Within ML-DFT (r2SCAN), cubic Pt6ScZr (space group #225) is found to have an interband ε2 (0.5 eV) of 13.2.
Within ML-DFT (r2SCAN), rhombohedral GaHf5In2 (space group #148) is found to have a Young's modulus of 123 GPa.
YbRu2Sn10 (space group Cmcm) was studied in ML-DFT (r2SCAN), where its formation energy with spin-orbit coupling equals -0.16 eV/atom.
trigonal AlInSr6 (space group #164) was studied in ML-DFT (r2SCAN), where its interband ε2 (2 eV) equals 6.67.
cubic C2F6P4ThY8 (space group #215) was studied in ML-DFT (r2SCAN), where its cohesive energy equals 6.04 eV/atom.
Within ML-r2SCAN+rVV10, monoclinic AlNa3Se3 (space group #12) is found to have a volume of 25.3 Å³ per atom.
monoclinic Au2P4Sr3 (space group #12) was studied in ML-DFT (r2SCAN), where its Young's modulus equals 86 GPa.
Within ML-DFT (r2SCAN), rhombohedral Ga3Ir2Rh2Zr7 (space group #166) is found to have a states at Fermi level of 0.552 per eV per atom.
Within ML-hybrid DFT (HSE06), Sr2BSe5 (space group I4/m) is found to have an estimated band gap with spin-orbit coupling of 0.32 eV.
Within ML-hybrid DFT (HSE06), tetragonal BaMoO4 (barium molybdate) (space group #88) is found to have a birefringence of 0.015.
Within ML-r2SCAN with HSE06 band edges, the Y self-interstitial in triclinic AgIn3O17Sc2Y6 (space group #2) (growth conditions giving the lowest defect formation energy) (remark: further charges may be stable) is found to have a formation energy with Fermi level at valence band top (charge +1) of 4.08 eV.
Within ML-hybrid DFT (HSE06), monoclinic C13H14N2O4S2 (space group #4) is found to have an estimated least direct gap of 4.69 eV.
Within ML-r2SCAN+rVV10, a Ru(0001) coating on CrB-type VB(101) is found to have a spacing of 1.62 Å.
rhombohedral Ba2MnWO6 (barium manganese tungstate) (space group #146) (T = 300 K) was studied in ML-r2SCAN+U, where its lattice thermal conductivity in 100 nm grains equals 2.23 W/(m K).
orthorhombic CaTiSiO5 (calcium titanium silicate) (space group #58) was studied in ML-r2SCAN+U, where its density equals 3.42 g/cm³.
orthorhombic Au8Ga2Ge3Sb3Sr4 (space group #44) was studied in ML-DFT (r2SCAN), where its sunlight absorbed by an opaque piece equals 44.2 %.
rhombohedral Fe3Ga3Rh2 (space group #160) was studied in ML-DFT (r2SCAN), where its resistivity times mean free path along worst axis equals 16.7 ×10⁻¹⁶ Ω m².
Sc3Zn2Pt (space group P4/mmm) was studied in ML-DFT (r2SCAN), where its mean interband ε2 from 800 to 2500 nm equals 21.8.
triclinic H24Li2N8Sn2 (space group #2) was studied in ML-r2SCAN+rVV10, where its hole density of states mass equals 6.7 m_e.
Within ML-DFT (r2SCAN), monoclinic Ca5CdSe6 (space group #12) is found to have a Debye temperature of 316 K.
tetragonal PdRu2Zn3 (space group #123) was studied in ML-DFT (r2SCAN), where its reflectance (550 nm) equals 56.5 %.
ZrTi2IrPt10 (space group Cmm2) was studied in ML-DFT (r2SCAN), where its transverse sound speed equals 2.38 km/s.
orthorhombic BNaPd6Y (space group #20) was studied in ML-DFT (r2SCAN), where its permittivity at 633 nm (ε1) equals -0.5.
triclinic CdCuGa7Se4Te8 (space group #2) was studied in ML-r2SCAN+rVV10, where its gap slope with pressure equals 59 meV/GPa.
The (100) surface of ZrAu2As2 (space group P4/nmm) was studied in ML-DFT (r2SCAN), where its tensile surface stress averaged over directions equals 1.29 N/m.
Within ML-DFT (r2SCAN), tetragonal CoO4SnZr (space group #135) (T = 300 K) is found to have a lattice thermal diffusivity of 1.45 mm²/s.
SmB3S6 (space group C2/c) was studied in ML-hybrid DFT (HSE06) (remark: 4f levels left out), where its estimated least direct gap equals 3.13 eV.
cubic Bi4F13Rb (space group #199) was studied in ML-DFT (r2SCAN), where its largest clamped film e31f equals 0.51 C/m².
Within ML-DFT (r2SCAN), tetragonal Ag2MgS4Sn (space group #121) is found to have a hole mass (along c) of 1.35 m_e.
Within ML-DFT (r2SCAN), hexagonal AuC2Mn4Sn (space group #187) is found to have a net magnetic moment of 0.001 μB per atom.
Within ML-r2SCAN+U, orthorhombic Ba4O8RuV (space group #65) is found to have a Young's modulus of 134 GPa.
monoclinic NO3Sc6Si2 (space group #12) was studied in ML-DFT (r2SCAN), where its mean interband ε2 from 800 to 2500 nm equals 19.3.